Estimates for ideal, clean interfaces

hexagonal Nb2GaC (0001) grown on hexagonal Ti5Si3 (0001) was studied in ML-estimated r²SCAN+rVV10, where its work of separation per unit area equals 4.1 J/m^2.

tetragonal ZrH2 (101) grown on TaN (11-20) [P-62m] was studied in ML-estimated r²SCAN+rVV10, where its work of separation per unit area equals 3 J/m^2.

Within ML-estimated r²SCAN+rVV10, tetragonal ZrO2 (101) grown on trigonal SnS2 (0001) is found to have a work of separation per unit area of 0.5 J/m^2.

Within ML-estimated r²SCAN+rVV10, Pt (111) on a Bi2O3 (−101) substrate (remark: this method failed a lab check: a work of adhesion's change between two substrates) is found to have an interface separation energy of 1.1 J/m^2.

Within ML-estimated r²SCAN+rVV10, cubic CrN (100) grown on cubic BaS (100) is found to have a work of separation per unit area of 0.8 J/m^2.

rhombohedral SrCN2 (01-12) grown on orthorhombic Pb2OClF (010) was studied in ML-estimated r²SCAN+rVV10, where its work of separation per unit area equals 0.4 J/m^2.

Within ML-estimated r²SCAN+rVV10, Cmcm ZrSi(010) on I4/mcm W2B(211) is found to have a work of separation per unit area of 4.1 J/m^2.

trigonal AgScSe2 (0001) grown on rhombohedral InSe (0001) was studied in ML-estimated r²SCAN+rVV10, where its work of separation per unit area equals 0.6 J/m^2.

Within ML-estimated r²SCAN+rVV10, cubic Au (111) grown on rhombohedral RbTbSe2 (10-14) (remark: this method failed a lab check: work of separation) is found to have a work of separation per unit area of 0.8 J/m^2.

Within ML-estimated r²SCAN+rVV10, cubic LaSe (100) grown on orthorhombic ZnAs (010) (remark: this method failed a lab check: work of separation) is found to have a work of separation per unit area of 1.3 J/m^2.

rhombohedral KPrO2 (10-14) grown on cubic HfO2 (110) was studied in ML-estimated r²SCAN+rVV10, where its work of separation per unit area equals 1.6 J/m^2.

tetragonal TiSb2 (110) grown on cubic Si (110) was studied in ML-estimated r²SCAN+rVV10 (remark: this method failed a lab check: work of separation), where its work of separation per unit area equals 2 J/m^2.

Within ML-estimated r²SCAN+rVV10, cubic Pb (111) grown on cubic TaN (100) is found to have a work of separation per unit area of 1.1 J/m^2.

cubic ZrRh3 (110) grown on cubic PtIn2 (111) was studied in ML-estimated r²SCAN+rVV10, where its work of separation per unit area equals 3.3 J/m^2.

Within ML-estimated r²SCAN+rVV10, Fm-3m Cu(111) on Pmmn RuB2(100) is found to have a work of separation per unit area of 3.3 J/m^2.

Within ML-estimated r²SCAN+rVV10, cubic VRh3 (111) grown on cubic RbCl (100) (remark: this method failed a lab check: work of separation) is found to have a work of separation per unit area of 0.6 J/m^2.

cubic Bi2Ru2O7 (110) grown on orthorhombic Sr3GeO (100) was studied in ML-estimated r²SCAN+rVV10 (remark: this method failed a lab check: work of separation), where its work of separation per unit area equals 2.1 J/m^2.

Pm-3m ZrRh3(110) on F-43m ZnS(110) was studied in ML-estimated r²SCAN+rVV10 (remark: this method failed a lab check: work of separation), where its work of separation per unit area equals 2.4 J/m^2.

trigonal V6C5 (0001) grown on trigonal MgBr2 (0001) was studied in ML-estimated r²SCAN+rVV10 (remark: this method failed a lab check: work of separation), where its work of separation per unit area equals 0.2 J/m^2.

cubic Mo3Si (100) grown on orthorhombic Mo2C (111) was studied in ML-estimated r²SCAN+rVV10, where its work of separation per unit area equals 4.6 J/m^2.

Within ML-estimated r²SCAN+rVV10, tetragonal PbTiO3 (100) grown on cubic TlBr (110) is found to have a work of separation per unit area of 0.7 J/m^2.

Within ML-estimated r²SCAN+rVV10, P-3m1 Ag2F(01-11) on R-3m Ti5Al2C3(0001) is found to have a work of separation per unit area of 4.1 J/m^2.

orthorhombic Y3TaO7 (110) grown on trigonal CaMg2As2 (0001) was studied in ML-estimated r²SCAN+rVV10, where its work of separation per unit area equals 1.1 J/m^2.

Within ML-estimated r²SCAN+rVV10, cubic YIr2 (110) grown on cubic CoGa (110) is found to have a work of separation per unit area of 3.6 J/m^2.

Within ML-estimated r²SCAN+rVV10, cubic V3Sb (100) grown on cubic Th (100) is found to have a work of separation per unit area of 2.9 J/m^2.

Ag (111) on a Co-terminated CoSi (111) substrate was studied in ML-estimated r²SCAN+rVV10 (remark: this method has passed no lab check, and failed one on pairs that react), where its interface separation energy equals 2.1 J/m^2.

Within ML-estimated r²SCAN+rVV10, tetragonal InBi (001) grown on cubic NaH (100) (remark: this method failed a lab check: work of separation) is found to have a work of separation per unit area of 0.3 J/m^2.

I4/mmm VNi3(001) on Pnma NiSi(001) was studied in ML-estimated r²SCAN+rVV10, where its work of separation per unit area equals 4.4 J/m^2.

tetragonal Hf3Ge2 (110) grown on tetragonal Mo5Si3 (100) was studied in ML-estimated r²SCAN+rVV10, where its work of separation per unit area equals 4.2 J/m^2.

tetragonal TiAl3 (112) grown on hexagonal Lu (10-10) was studied in ML-estimated r²SCAN+rVV10, where its work of separation per unit area equals 2.8 J/m^2.

tetragonal Ba2Nb5O9 (001) grown on monoclinic SrBiO3 (10-1) was studied in ML-estimated r²SCAN+rVV10 (remark: this method failed a lab check: work of separation), where its work of separation per unit area equals 2.2 J/m^2.

Pm-3m NbRh3(100) on P63/mmc Zr2InN(0001) was studied in ML-estimated r²SCAN+rVV10, where its work of separation per unit area equals 5.6 J/m^2.